Surrogate-model predictions

Compound, Space group, System, Theory, Remark, Result
wurtzite BeO, P63mc, 1NN complex of the N-on-O substitution with the Fe interstitial, ML-predicted HSE06, shallow levels aren't counted, transition level above valence band (-1/-3) 9.16 eV
HfZrO4, Pc, "Si-on-Zr substitution with a single C atom replacing O as its nearest neighbour, an ordered alloy", ML-predicted HSE06, shallow levels aren't counted, +2/+1 charge-state transition energy above the VBM 3.42 eV
α-Al2O3, R-3c, F at an O site paired with Fe in place of one Al atom, estimated HSE06, shallow levels aren't counted, E(+3/+2) − E_VBM 0.03 eV
CaF2, -, "As_F–V_F complex, q = -1, fluorite-type", surrogate r2SCAN, -, energy barrier for diffusion (excluding formation) 2.14 eV
cubic diamond (C), -, K_i defect adjacent to a single Si atom replacing C, ML-predicted HSE06, shallow levels aren't counted, E(+1/-1) − E_VBM 5.27 eV
zinc-blende GaSb, -, Si atom at an interstitial site [0], estimated r2SCAN, -, activation energy for migration 0.56 eV
HfO2, Pca21, "migration of interstitial In, polar orthorhombic, charge +1", estimated r2SCAN, -, migration energy 1.7 eV
hexagonal La2O3, -, substitutional Y on the La sublattice paired with a Fe_i interstitial, ML-predicted HSE06, -, pair binding energy (Y_La(0) + Fe_i(+1) → Y_La–Fe_i(+1)) 0.21 eV